# ML estimates for real and hypothetical materials (not simulated directly)

[ML-r²SCAN+U] Ni₃Mg₂O₅ (Immm, #71), at T = 300 K: isotopically pure lattice thermal conductivity = 28.7 W/(m K)
[ML-HSE06 hybrid DFT] a-Ga₀.₁₇Se₀.₈₃ (remark: a learned potential made the glass): estimated gap without tail states = 1.85 eV
[ML-r2SCAN meta-GGA] Y₃Ge₅/BP (110) stack: interface energy = 0.85 J/m²
[ML-r2SCAN meta-GGA] MgCdS₂ (P4̄m2, #115): electronic permittivity by r2SCAN = 4.54
[ML-r2SCAN meta-GGA] Pd₁₁MgB₂ (P4/mmm, #123), (203) slab: surface energy = 1.61 J/m2
[ML-r2SCAN meta-GGA] Co₂Zr₄N (Fd3̄m, #227), v_{N}⁰, N-rich: formation energy = 4.29 eV
[ML-r²SCAN+rVV10] Tl (0001)/Mo-terminated Mo₃Si (001) (A15 structure) stack (remark: this method failed a lab check): work of separation = 1.86 J/m²
[ML-HSE06 hybrid DFT] Ca₂Cs₃Cl₇ (I4/mmm, #139): estimated band gap = 6.60 eV
[ML-HSE06+SOC] interface of AlSb₀.₉₃₇₅As₀.₀₆₂₅ with In₀.₆₂₅Ga₀.₃₇₅As₀.₆₂₅Sb₀.₃₇₅, strained to GaSb (001) (remark: this method failed a lab check): hole barrier from the first layer into the second = -0.17 eV
[ML-r²SCAN+D3] a-Ga₀.₄₇Sb₀.₁S₀.₄₃ (remark: a learned potential made the glass): formation energy = -0.54 eV/atom
[ML-r²SCAN+rVV10] Sn₂YbP₂ (R3̄m, #166): estimated band gap = 0.00 eV
[ML-r²SCAN+rVV10] Nd₂Li₆Se₃S₃ (Pmn2₁, #31): bulk modulus = 47.3 GPa
[ML-r²SCAN with HSE06 band edges] Rb4Au2O (I4/mmm), interstitial Rb, in the growth that favours it most (remark: further charges may be stable): formation energy with Fermi level in mid gap = 0.12 eV
[ML-r2SCAN meta-GGA] SnCuRu₂ (Pm, #6): plasma frequency = 4.45 eV
[ML-r²SCAN+rVV10] amorphous Al43Sc34La23 oxide (remark: a learned potential made the glass): density = 4.30 g/cm³
[an ML model of a dielectric-dependent hybrid+SOC] Ba0.5Sr0.5TiO3/KNbO3 on SrTiO3(001) (remark: this method failed a lab check): hole barrier from the first layer into the second = 0.32 eV
[ML-HSE06 hybrid DFT] NbLa₁₂Sb₃O₂₈ (C2/m, #12), Co_{Nb} (remark: further charges may be stable): transition level above valence band (0/-1) = 0.78 eV
[ML-HSE06+SOC] interface of GaSb with In₀.₂₅Al₀.₇₅As₀.₃₁₂₅Sb₀.₆₈₇₅, strained to In₀.₃₇₅Ga₀.₆₂₅Sb (001) (remark: this method failed a lab check): electron barrier from the first layer into the second = 0.44 eV
[an ML model of a dielectric-dependent hybrid+SOC] interface of PbTi₀.₂₅Sn₀.₇₅O₃ with CaZrO₃, strained to PbSnO₃ (001) (remark: this method failed a lab check): electron barrier from the first layer into the second = 1.72 eV
[ML-HSE06 hybrid DFT] NiTi4O9 (Pmmn): estimated band gap = 3.49 eV
[ML-r2SCAN meta-GGA] BeZn₄S₅ (I4̄, #82) (remark: without LO-TO splitting): highest zone-center phonon frequency = 507 cm-1
[ML-r2SCAN meta-GGA] amorphous SiO2/HfO2 with an oxide layer of 75% W and 25% Tm (remark: a learned potential made the glass; this method failed a lab check; the HfO2 is largely crystalline): threshold shift = -0.142 V
[ML-GGA-PBEsol] SnGaDySrBaO₃ (P4/nmm, #129), (101) slab: work function = 2.78 eV
[ML-r²SCAN+rVV10] Bi₂₄Fe₃MnTe₄₀ (R3̄m, #166): formation energy = -0.22 eV/atom
[ML-r²SCAN+rVV10] CuMnCa₆Sr₂Sb₂As₃ (I4/m, #87): bulk modulus = 43.8 GPa
[ML-r2SCAN meta-GGA] GaTi17O36 (I-4m2): estimated band gap = 0.00 eV
[ML-r2SCAN meta-GGA] amorphous Pb50B36Mo14 (remark: a learned potential made the glass): formation energy = 0.13 eV/atom
[ML-r²SCANh] AgTbO₂ (R3̄m, #166): electronic permittivity = 4.24
[ML-r²SCAN with HSE06's shift] amorphous Sb14In4Te82 (remark: a learned potential made the glass; this method failed a lab check): estimated Tauc gap = 0.52 eV
[ML-r2SCAN meta-GGA] C₃H₆N₆O (P2₁/c, #14), (001) slab: surface energy = 0.17 J/m2
[ML-r2SCAN meta-GGA] SrZn2Sn2 (P21/m): formation energy = -0.39 eV/atom
[ML-r2SCAN meta-GGA] a-Si₀.₉₆P₀.₀₄O₂.₀₂ (remark: a learned potential made the glass): static dielectric constant = 3.80